Rough figures, taken from calculations and perturbed at random

Task: estimate the approximate HSE06 result for a complex of substitutional F on the O sublattice and Zr at a La site in hexagonal La2O3 (remark: a level of Zr_La(0) may be missing).
Answer: binding energy (positive if they attract) (F_O(+1) + Zr_La(0) → F_O–Zr_La(+1)) 0.52 eV

Task: estimate the approximate HSE06 result for O substituting for N paired with O at a N site in beta-Si3N4 (remark: the host may rearrange around O_N(0)).
Answer: binding energy of the neutral pair 2.18 eV